Estimates, from a fitted model

Table. ML-estimated band gap [eV].
Li6Zn4In2Sn3Se16 is 1.9
NH₄ZnI₃ is 3.8
Mg₀.₈Cr₂Hg₀.₂S₄ (Fd3̄m) is 1.7
CuAl₀.₇₈Ga₀.₂₂S₂ is 3.1
Fe₆Cu₂S₁₁ is 0.32
Eu4S7 is 1.6
Pb0.9Cu0.1O is 1.8
Cd₀.₅Cu₀.₅O is 1.6
Ba₂₁Si₄₀ (P31m) is 1.2
Na0.901Sr0.998Ce0.001V1.1O4 is 3.5
Cs2Sn2Mg3S8 is 3.0
Ti₂Rb₃CuSe₁₂ is 1.1
PrY3O6 is 5.2
BaLa₂W₅O₁₄ is 1.0
ScPS₄ is 2.5
Ti(SO₃)₂ is 3.2